compound	theory	remark	hole barrier from the first layer into the second [eV]
β-AlGaO3/β-(InxGa1−x)2O3 (x = 0.125) on a (010) β-Ga2O3 substrate	an ML model of a dielectric-dependent hybrid + spin-orbit coupling	this method failed a lab check	0.03
β-(ScxGa1−x)2O3 (x = 0.125)/β-Al0.25In0.25Ga1.5O3 on a (001) β-Ga2O3 substrate	an ML model of a dielectric-dependent hybrid + spin-orbit coupling	this method failed a lab check	-0.02
CaxPb1−xGeO3 (x = 0.5)/BaSnxTi1−xO3 (x = 0.25) on a (001) KTaO3 substrate	an ML model of a dielectric-dependent hybrid + spin-orbit coupling	this method failed a lab check	0.96
K0.5Ag0.5TaO3/LaGa0.5Sc0.5O3 on Ba0.5Ca0.5Hf0.75Ge0.25O3(001)	an ML model of a dielectric-dependent hybrid + spin-orbit coupling	this method failed a lab check	0.22
β-(AlxGa1−x)2O3 (x = 0.375)/β-(AlxIn1−x)2O3 (x = 0.75) on a (001) β-Al0.5In0.5GaO3 substrate	an ML model of a dielectric-dependent hybrid + spin-orbit coupling	this method failed a lab check	0.29
NaTaO3/NaTaxSb1−xO3 (x = 0.5) on a (001) GdScO3 substrate	an ML model of a dielectric-dependent hybrid + spin-orbit coupling	this method failed a lab check	0.31
β-AlGaO3/β-(AlxIn1−x)2O3 (x = 0.75) on a (010) β-Al0.5Ga1.5O3 substrate	an ML model of a dielectric-dependent hybrid + spin-orbit coupling	this method failed a lab check	0.23
AgNbO3/NaTa0.25Sb0.75O3 on PrScO3(001)	an ML model of a dielectric-dependent hybrid + spin-orbit coupling	this method failed a lab check	1.17